Nd8Cr7RuO24 in P-1 was studied in ML-r2SCAN+U, where its compression modulus equals 194 GPa.